These calculated values have been blurred a little, so none is exact

We ran approximate HSE06 on W on Hf's site next to a vacancy of Hf in monoclinic HfO2 [P21/c] (remark: W_Hf–v_Hf can rearrange into a lower defect; v_Hf(-4) may not be converged) and found that its binding energy (positive if they attract) (Fermi level at mid-gap) is 2.62 eV. We ran approximate r2SCAN on Cl_i carrying total charge +1 in In2O3 (bixbyite) and found that its migration enthalpy (in all three dimensions) is 0.87 eV. We ran approximate HSE06 on N on C's site next to N on C's site in 4H-SiC (remark: N_C–N_C(+1) may not be converged) and found that its binding energy (positive if they attract) (N_C(+1) + N_C(+1) + e⁻ → N_C–N_C(+1)) is 0.25 eV. We ran approximate HSE06 on a complex of Be at a site normally held by Ga and the Ga vacancy at nearest-neighbour separation in wurtzite GaN (remark: Be_Ga–v_Ga can rearrange into a lower defect) and found that its binding energy (positive if they attract) (Be_Ga(-1) + v_Ga(-2) → Be_Ga–v_Ga(-3)) is -0.05 eV. When a single Sn atom replacing Si with the Pt-on-Si substitution as its nearest neighbour in c-Si is calculated with approximate HSE06, the binding energy (positive if they attract) (Pt_Si(0) + Sn_Si(0) → Pt_Si–Sn_Si(0)) is 0.73 eV. When the 0 state of Ar interstitial in BN [P63/mmc] (hexagonal) is calculated with approximate r2SCAN, the migration barrier (within the (0 0 1) plane) is 0.2 eV. When the 1NN complex of the P vacancy with a single H interstitial in zinc-blende GaP [F-43m] is calculated with approximate HSE06 (remark: v_P–H_i(-2) can rearrange into a lower defect; v_P–H_i can rearrange into a lower defect; v_P can rearrange into a lower defect), the complex binding energy for total charge -2 is 1.35 eV. We ran approximate HSE06 on the As_C-N_C complex in diamond and found that its thermodynamic +2/+1 level above the valence band is 2.34 eV. We ran approximate HSE06 on a vacant Al site beside Hf in place of one Al atom in α-Al2O3 and found that its E(-1/-2) − E_VBM is 1.07 eV. We ran approximate HSE06 on the 1NN complex of Ag substituting for Zn with a vacant Zn site in zinc-blende ZnS (remark: the host may rearrange around Ag_Zn–v_Zn(0); Ag_Zn–v_Zn can rearrange into a lower defect) and found that its thermodynamic 0/-1 level above the valence band is 0.47 eV. We ran approximate HSE06 on Be substituting for Al as a nearest neighbour of S occupying one N site in wurtzite AlN (remark: at or just beyond a band edge in HSE06) and found that its transition level above valence band (0/-1) is 5.44 eV. We ran approximate HSE06 on a complex of an oxygen atom occupying a sulfur site and substitutional rhenium on the molybdenum sublattice in 2H-MoS2 (remark: the donor level of Re_Mo is probably too deep) and found that its equilibrium binding energy at mid-gap is -0.02 eV. When Ta migration by the interstitial mechanism in Ga2O3 [C2/m] (β-phase, charge +5) is calculated with approximate r2SCAN (remark: In r2SCAN a form with the displaced host atom further from the guest, or the host further rearranged, lies up to 0.3 eV below the lowest compact form; The r2SCAN search in 240 sites also met a path whose top is at only about 1.6 eV), the migration barrier (along [0 1 0]) is 0.92 eV. When the W interstitial in the +2 charge state in InGaAs2 (ordered zinc-blende, unpaired electrons: 2) is calculated with approximate r2SCAN (remark: The search reached its limit of time before it had tried every likely hop, so a lower path is likelier than usual; If the spin changes on the way, to 4 unpaired electrons, the barrier in HSE06 could be as low as 0.90 eV), the hopping barrier for long-range diffusion (within the (0 0 1) plane) is 1.05 eV. We ran approximate HSE06 on As at a Si site next to a missing Ge atom in zinc-blende SiGe [F-43m] (an ordered alloy) (remark: As_Si–v_Ge(-1) can rearrange into a lower defect; As_Si–v_Ge(-2) can rearrange into a lower defect) and found that its charge transition level (-1/-2) below the conduction band minimum is 0.29 eV. We ran approximate HSE06 on one N atom in place of a host O atom in the first coordination shell of Sr occupying one La site in hexagonal La2O3 (remark: the host may rearrange around N_O–Sr_La(+2)) and found that its E_C − ε(+3/+2) is 3.55 eV. When Ga at a site normally held by Zn next to substitutional N on the O site in wurtzite ZnO is calculated with approximate HSE06, the charge transition level (+1/0) below the conduction band minimum is 2.19 eV. We ran approximate HSE06 on an interstitial Na atom with substitutional Ge on the Si site as its nearest neighbour in α-quartz SiO2 and found that its binding energy (positive if they attract) (Fermi level at mid-gap) is 0.23 eV. We ran approximate r2SCAN on interstitial chlorine diffusion in TiO2 [P42/mnm] (rutile, charge +1) and found that its diffusion barrier (along [0 0 1]) is 1.23 eV. We ran approximate HSE06 on oxygen in place of one selenium atom next to a tungsten vacancy in bulk 2H-WSe2 and found that its complex binding energy for total charge -1 is 0.48 eV. When the N_O-V_Al pair in rhombohedral perovskite LaAlO3 is calculated with approximate HSE06, the binding energy (positive if they attract) (between neutral defects) is 4.48 eV. We ran approximate HSE06 on a nearest-neighbor pair of lanthanum replacing a zirconium atom and hafnium replacing a zirconium atom in baddeleyite (ZrO2) (remark: the host may rearrange around Hf_Zr–La_Zr(+1)) and found that its E_C − ε(+2/+1) is 4.72 eV. We ran approximate HSE06 on the first-neighbour pair formed by a single Sc atom replacing Mg and the V_O defect in rock-salt MgO (remark: at or just beyond a band edge in HSE06) and found that its position of the 0/-1 level above the VBM is 6.7 eV.